* potassium tungsten chromium chloride KWCrCl6 in P312, #149: ML-r²SCAN+U+rVV10 shifted to the HSE06 gap predicted energy difference ΔE (absorption onset minus band gap) 0.09 eV
* V4Au9 intermetallic in Pnma, #62: ML-r²SCAN ferromagnetic stabilization energy relative to the lowest competing magnetic order -141 meV per magnetic atom
* Ba3Mg3Zr2Ti4N12 in C2/m, #12: ML-r²SCAN shifted to the HSE06 gap theoretical maximum power conversion efficiency of a 0.5 μm thick solar cell from direct absorption 16 %
* LiNb3O8 in C2/c: ML-r²SCAN R (below Eg) 0.15
* CoNi2Sn4 intermetallic in R-3m, #166: ML-r²SCAN current spin polarization 32 %
* holmium cobalt germanide HoCo2Ge2 in I4/mmm, #139: ML-r²SCAN DOS(EF) 0.47 per eV per atom
* Nb2Rh9Pd intermetallic in I4/mmm, #139: ML-r²SCAN imaginary dielectric function ε2 (interband only) at 1 eV 74
* C8H24F6N7NiP in P-1, #2: ML-r²SCAN+rVV10 energy separation ΔE to the next valence band 0.30 eV
* lithium cadmium plutonium bromide Li2CdPuBr8 in P-1, #2: ML-r²SCAN+rVV10 gap to the next-higher conduction band in the same spin channel 0.1 eV
* Sr2CdHfSe5 in Cmc21: ML-r²SCAN+rVV10 elastic constant C12 28 GPa
* strontium zirconium vanadium oxide Sr5Zr2V11O32 in C2, #5: ML-r²SCAN+U shifted to the HSE06 gap zero-frequency electronic birefringence Δn(0) 0.15
* Y2Al3Ni8Hg7Ge7 in P4/mmm, #123: ML-r²SCAN elastic constant C66 36 GPa
* NpO2(IO3) in Pna21: ML-r²SCAN shifted to the HSE06 gap predicted energy difference ΔE (absorption onset minus band gap) 0.05 eV
* AgMo5C6 in Pmmm: ML-r²SCAN bulk-to-shear modulus ratio 1.8
* PuIn3Ga6Pd24 in P-6: ML-r²SCAN imaginary dielectric function ε2(633 nm) 24
* Li3CuO2F2 in Cmmm, #65: ML-r²SCAN shifted to the HSE06 gap index of refraction at 589 nm 2.0
* Ag6Mo2O7BrF3 in P3m1, #156: ML-r²SCAN position of the strongest infrared absorption band 780 cm^-1
* Ca4InPt2 intermetallic in I4/m, #87: ML-r²SCAN absorptive part ε2 of the interband dielectric function averaged from 800 to 2500 nm 33
* La2CuAs3O in P4mm, #99: ML-r²SCAN magnetic transition temperature (MFA) 95 K
* TiAuBi in Fddd: ML-r²SCAN Young's modulus 75 GPa
* Ba2Ca4Y7GaS12 in P2/m, #10: ML-r²SCAN bulk modulus B 70 GPa
* Y3MgCu2 intermetallic in P4/mmm, #123: ML-r²SCAN magnetic moment 0.00 Bohr magnetons per atom
* rubidium cerium oxide Rb4CeO4 in P-1, #2: ML-r²SCAN shifted to the HSE06 gap lowest photon energy with direct absorption coefficient α_dir ≥ 10 μm⁻¹ 4.4 eV
* MgNi4S5 in P63/mmc: ML-r²SCAN and r²SCAN+rVV10 ionic dielectric constant ε_ion 4.2